ML estimates for materials that may not exist (not calculations):

When Hg₃S₂Cl₂ [I2₁3, No. 199] is calculated with ML-r²SCAN+rVV10 (remark: without LO-TO splitting), the highest-frequency Γ mode without LO–TO splitting is 316 cm-1.